Machine-learning estimates, not calculations

1. hexagonal Ru(0001)/tetragonal TaAs(103): surrogate r2SCAN+rVV10 work of separation 3.41 J/m²
2. tetragonal FePt(100)/hexagonal ZrTe(11-20): surrogate r2SCAN+rVV10 work of separation 2.86 J/m²
3. CuZn(110) coating on ZnTiO3(0001) (ilmenite type): surrogate r2SCAN+rVV10 (remark: this method failed a lab check: a work of adhesion's change between two substrates) work of separation 1.02 J/m²
4. Fm-3m NbN(100) on Cmce BaSiN2(010): surrogate r2SCAN+rVV10 (remark: this method failed a lab check: work of separation) work of separation 0.55 J/m²
5. cubic YPd3(100)/cubic NdPdBi(110): surrogate r2SCAN+rVV10 (remark: this method failed a lab check: work of separation) work of separation 2.63 J/m²
6. TaN(10-11) [P-6m2]/cubic Ti3InN(100): surrogate r2SCAN+rVV10 work of separation 3.77 J/m²
7. cubic PrMg(100)/tetragonal MnIr(110): surrogate r2SCAN+rVV10 work of separation 3.13 J/m²
8. hexagonal Ta4AlC3(0001)/monoclinic CaGa4O7(100): surrogate r2SCAN+rVV10 (remark: this method failed a lab check: work of separation) work of separation 3.17 J/m²
9. orthorhombic Si2N2O(100)/monoclinic As2Te3(100): surrogate r2SCAN+rVV10 work of separation 0.95 J/m²
10. Im-3m W(110) on R-3c Ga2O3(10-11): surrogate r2SCAN+rVV10 (remark: this method failed a lab check: work of separation) work of separation 2.77 J/m²
11. R3m KNO3(11-20) on I-42d ZnCN2(110): surrogate r2SCAN+rVV10 work of separation 0.38 J/m²
12. monoclinic Hf2Te(100)/hexagonal Re(10-11): surrogate r2SCAN+rVV10 work of separation 3.31 J/m²
13. tetragonal CuAu(001)/tetragonal W2B(101): surrogate r2SCAN+rVV10 work of separation 4.56 J/m²
14. hexagonal CoSn(20-21)/hexagonal Hf(10-10): surrogate r2SCAN+rVV10 work of separation 3.6 J/m²
15. P4/nmm BiOF(001) on F-43m GaAs(110): surrogate r2SCAN+rVV10 work of separation 0.33 J/m²
16. cubic NiSi2(110)/cubic ScPd3(111): surrogate r2SCAN+rVV10 work of separation 3.36 J/m²